Surrogate-model predictions for real and hypothetical materials (not simulated directly)

Formula; Space group; System; Functional; Remark; CBM depth below vacuum [eV]
monoclinic ferric titanate; No. 15; (100)-oriented surface, from the bulk band edges; ML-HSE; -; 4.10
orthorhombic ZnCsScSbAs; No. 36; (100)-oriented surface, from the bulk band edges; ML-r2SCAN+rVV10; -; 2.30
orthorhombic CuBiGeS3; No. 19; (001)-oriented surface, from the bulk band edges; ML-HSE; -; 3.97
La3Al9H32C29; P-1; (111) surface, from the bulk band edges; ML-r²SCAN; -; 2.17
tetragonal Co4In6V3O16; No. 87; (121)-oriented surface, from the bulk band edges; ML-HSE; -; 3.47
tetragonal Hg3SrSe4; No. 121; (103)-oriented surface, from the bulk band edges; ML-HSE; -; 4.76
La4Zr3O12; P-1; (21-3) surface, from the bulk band edges; ML-r²SCAN; -; 1.43
rhombohedral Tl2Fr3Cl9; No. 167; (10-11)-oriented surface, from the bulk band edges; ML-HSE; -; 4.64
triclinic TlIn3F12; No. 2; (010)-oriented surface, from the bulk band edges; ML-r²SCAN; -; 7.18
rhombohedral Sr6YRhBi6O18; No. 148; (10-14)-oriented surface, from the bulk band edges; ML-HSE; -; 1.28
Sr2CrO5; C2/m; (112) surface, from the bulk band edges; ML-HSE; -; 3.77
triclinic ZnPt2Ba2O2S2; No. 2; (010)-oriented surface, from the bulk band edges; ML-r²SCAN; -; 3.31
Ho2Cu(SeO4)2(TeO3)2; P-1; (010) surface, from the bulk band edges; ML-r²SCAN; 4f levels left out; 4.85
monoclinic SrAs2; No. 15; (111)-oriented surface, from the bulk band edges; ML-r²SCAN; -; 3.20
monoclinic Ga4NiS7; No. 15; (100)-oriented surface, from the bulk band edges; ML-HSE; -; 4.70
monoclinic CsGaSe2O8; No. 12; (110)-oriented surface, from the bulk band edges; ML-r2SCAN+rVV10; -; 4.81
Y3AlCd3Cu8S13; P-1; (11-1) surface, from the bulk band edges; ML-HSE; -; 3.52
orthorhombic CdZn2TeS2; No. 36; (001)-oriented surface, from the bulk band edges; ML-r2SCAN+rVV10; -; 3.88
tetragonal ZnHgBe2Se4; No. 121; (110)-oriented surface, from the bulk band edges; ML-HSE; -; 3.78
Ba3CaGe2; Ibam; (010) surface, from the bulk band edges; ML-HSE; -; 1.71
Hg5CdZn2S8; P-42m; (221) surface, from the bulk band edges; ML-r²SCAN; -; 5.40
Gd2Cu2O5; C2/c; (001) surface, from the bulk band edges; ML-HSE; -; 3.75
tetragonal MgCu2GeO4; No. 121; (101)-oriented surface, from the bulk band edges; ML-r²SCAN; -; 4.57
CsO3; P21/c; (10-1) surface, from the bulk band edges; ML-HSE; -; 2.48